Rough figures, taken from calculations and perturbed at random.

The ΔE_seg (Si0.5Ge0.5 bulk → interface) obtained with approximate r²SCAN for an interfacial Ga_Ge or Ga_Si defect in the Si0.5Ge0.5/Si(110) heterostructure (1.19 × 10¹⁴ atoms per square centimeter) (remark: the alloy is an ordered stand-in) is about 0.02 eV.
This section concerns the O interstitial at the interface between Si0.5Ge0.5 and the Si(111) substrate (0.65 × 10¹⁴ atoms per square centimeter) (remark: the alloy is an ordered stand-in), whose ΔE_seg (Si0.5Ge0.5 bulk → interface) in approximate r²SCAN is about 0.03 eV.
The approximate HSE E(impurity at interface) − E(impurity in bulk Ge) for zinc occupying Ge or Si lattice sites at the interface of germanium on (110)-oriented silicon (1.59 × 10¹⁴ atoms per square centimeter) is about 0.08 eV.
Approximate r²SCAN | the chlorine interstitial at the interface between AlN and the GaN(0001) substrate (2.85 × 10¹⁴ atoms per square centimeter) | ΔE_seg (AlN bulk → interface) | about -0.49 eV
For Zn substituting for Si at the interface between GaP and the Si(001) substrate (1.69 × 10¹⁴ atoms per square centimeter), we find the approximate r²SCAN E(impurity at interface) − E(impurity in bulk Si) to be about -0.9 eV.
Here the ΔE_seg (Si0.75Ge0.25 bulk → interface) for Li as an interstitial at the interface of Si0.75Ge0.25 on Si(110) (1.19×10¹⁴ per cm²) (remark: the alloy is an ordered stand-in) is given by approximate HSE as about 0.08 eV.
The approximate r²SCAN value of the ΔE_seg (GaAs bulk → interface) for the Bi-on-As substitutional defect at the interface of Al0.25Ga0.75As on (001)-oriented GaAs (0.78 × 10¹⁴ atoms per square centimeter) is about 0.04 eV.
For F as an interstitial at the interface of In0.5Ga0.5P on GaAs(001) (1.56×10¹⁴ per cm²), the approximate r²SCAN ΔE_seg (GaAs bulk → interface) is -0.29 eV.
Estimated ΔE_seg (In0.25Ga0.75As bulk → interface) for the Se-on-As substitutional defect at the interface of In0.25Ga0.75As on (001)-oriented GaAs (1.56 × 10¹⁴ atoms per square centimeter) (approximate HSE): about 0.06 eV.
Going by approximate r²SCAN, the ΔE_seg (Al0.5Ga0.5As bulk → interface) for interfacial In occupying Al or Ga lattice sites in the Al0.5Ga0.5As/GaAs(001) heterostructure (0.78 × 10¹⁴ atoms per square centimeter) should be -0.04 eV.
In the approximate r²SCAN description of indium occupying Ge or Si lattice sites at the interface of germanium on (001)-oriented silicon (1.69 × 10¹⁴ atoms per square centimeter), the E(impurity at interface) − E(impurity in bulk Si) is about -0.5 eV.
The approximate r²SCAN result for the ΔE_seg (Si0.5Ge0.5 bulk → interface) of Pb in place of Ge or Si at the interface of Si0.5Ge0.5 on Si(110) (0.6×10¹⁴ per cm²) (remark: the alloy is an ordered stand-in) is about -0.03 eV.
System: an interfacial Te_Ge or Te_Si defect in the Si0.75Ge0.25/Si(110) heterostructure (1.19 × 10¹⁴ atoms per square centimeter) (remark: the alloy is an ordered stand-in); functional: approximate r²SCAN; ΔE_seg (Si0.75Ge0.25 bulk → interface): about 0.1 eV.
For a system consisting of Te_Ge or Te_Si at the Ge/Si0.25Ge0.75(001) heterointerface (1.59 × 10¹⁴ atoms per square centimeter) (remark: the alloy is an ordered stand-in), the approximate HSE ΔE_seg (Si0.25Ge0.75 bulk → interface) is about 0.02 eV.
In this work, the E(impurity at interface) − E(impurity in bulk Si) for In in place of Ge or Si at the interface of Si0.5Ge0.5 on Si(111) (1.95×10¹⁴ per cm²) (remark: the alloy is an ordered stand-in) at the approximate HSE level is -0.27 eV.
Evaluating the ΔE_seg (GaAs bulk → interface) for interfacial Si occupying Ga or In lattice sites in the In0.5Ga0.5P/GaAs(001) heterostructure (0.78 × 10¹⁴ atoms per square centimeter) with approximate r²SCAN gives -0.12 eV.
